Machine-learning estimates, not calculations

Pm-3m YPt3(100) on P42/mnm IrO2(101) | ML-r2SCAN+rVV10 | work of separation W_sep: 3 J/m^2
Ce(001)/V2C(110) interface | ML-r2SCAN+rVV10 (remark: this method has passed no lab check, and failed one on pairs that react) | work of separation W_sep: 3.4 J/m^2
Fm-3m BaS(100)/Ibam SiS2(010) interface | ML-r2SCAN+rVV10 | work of separation W_sep: 0.2 J/m^2
Cmcm NiB(010)/Fm-3m ThP(100) interface | ML-r2SCAN+rVV10 | work of separation W_sep: 2.2 J/m^2
P42/mnm MoO2(100)/R-3 MnTiO3(01-12) interface | ML-r2SCAN+rVV10 (remark: this method failed a lab check: work of separation) | work of separation W_sep: 2 J/m^2
P4/nmm TaMoN(001) on P42/mnm TiO2(100) | ML-r2SCAN+rVV10 (remark: this method failed a lab check: work of separation) | work of separation W_sep: 1.9 J/m^2
Fm-3m Ag(110)/P-3m1 Ag2F(01-11) interface | ML-r2SCAN+rVV10 | work of separation W_sep: 1.6 J/m^2
P42/mnm Ti2N(110)/Fm-3m Al(111) interface | ML-r2SCAN+rVV10 | work of separation W_sep: 3.3 J/m^2
I4/mcm Mo5Si3(110)/P4/mmm CoPt(101) interface | ML-r2SCAN+rVV10 | work of separation W_sep: 4.1 J/m^2
I41md NbP(101)/Imma Ca3GeO(110) interface | ML-r2SCAN+rVV10 (remark: this method failed a lab check: work of separation) | work of separation W_sep: 2.2 J/m^2
Im-3m Li(110) on Fm-3m Co2MnGa(111) | ML-r2SCAN+rVV10 | work of separation W_sep: 2.6 J/m^2
Pm-3m RuAl(110) on Im-3 IrAs3(100) | ML-r2SCAN+rVV10 (remark: this method failed a lab check: work of separation) | work of separation W_sep: 2.4 J/m^2
Pm-3m NbO(100)/Pm-3m Ti3AlN(100) interface | ML-r2SCAN+rVV10 | work of separation W_sep: 4.6 J/m^2
F-43m AgI(110)/F-43m BAs(110) interface | ML-r2SCAN+rVV10 | work of separation W_sep: 0.6 J/m^2
P4/mmm MnPt(001)/P42/mnm TaO2(100) interface | ML-r2SCAN+rVV10 | work of separation W_sep: 2.2 J/m^2
Fddd TiSi2(001)/Pm-3m SrTl(110) interface | ML-r2SCAN+rVV10 | work of separation W_sep: 1.7 J/m^2
P6/mmm SrPd5(10-10)/P63/mmc ZrNi3(0001) interface | ML-r2SCAN+rVV10 | work of separation W_sep: 4 J/m^2
Fm-3m Pt(111)/Pm-3m PrB6(111) interface | ML-r2SCAN+rVV10 | work of separation W_sep: 3.3 J/m^2
Fm-3m SrCl2(110)/Pnma Sr3GeO(100) interface | ML-r2SCAN+rVV10 | work of separation W_sep: 0.7 J/m^2
I-4 Ni3P(110)/Pnnm RuAs2(101) interface | ML-r2SCAN+rVV10 (remark: this method failed a lab check: work of separation) | work of separation W_sep: 2.3 J/m^2
Fm-3m Cu(111)/Pbcn W2C(101) interface | ML-r2SCAN+rVV10 | work of separation W_sep: 3.6 J/m^2
Fm-3m Pt(111)/Cmcm Ta3N5(001) interface | ML-r2SCAN+rVV10 (remark: this method failed a lab check: work of separation) | work of separation W_sep: 2.1 J/m^2
P4/nmm TaMoN(001)/P63/mmc TiSe(10-10) interface | ML-r2SCAN+rVV10 | work of separation W_sep: 1 J/m^2
Fm-3m BaTe(100)/Cmcm MgTi2O5(110) interface | ML-r2SCAN+rVV10 | work of separation W_sep: 0.8 J/m^2
P63/mmc V2AlC(0001)/P4/nmm AgLaOS(001) interface | ML-r2SCAN+rVV10 (remark: this method failed a lab check: work of separation) | work of separation W_sep: 2.1 J/m^2
Pm-3m K3OI(110)/R-3m B6P(10-11) interface | ML-r2SCAN+rVV10 | work of separation W_sep: 0.4 J/m^2
I-42d CuInSe2(101) on P63/mmc SrIn2P2(0001) | ML-r2SCAN+rVV10 | work of separation W_sep: 1.3 J/m^2
P-3m1 PtS2(0001)/F-43m CdTe(111)B interface | ML-r2SCAN+rVV10 | work of separation W_sep: 0.3 J/m^2
P42/mnm MoO2(101) on R-3m RbTmS2(10-14) | ML-r2SCAN+rVV10 (remark: this method failed a lab check: work of separation) | work of separation W_sep: 1 J/m^2
Pm-3m NbIr3(110) on R-3c Ga2O3(01-12) | ML-r2SCAN+rVV10 (remark: this method failed a lab check: work of separation) | work of separation W_sep: 2.5 J/m^2
Al(001)/MoO2(−101) interface | ML-r2SCAN+rVV10 (remark: this method has passed no lab check, and failed one on pairs that react) | work of separation W_sep: 2.8 J/m^2
Pm-3m Ni3Si(111)/Fd-3m SrPd2(111) interface | ML-r2SCAN+rVV10 | work of separation W_sep: 2.4 J/m^2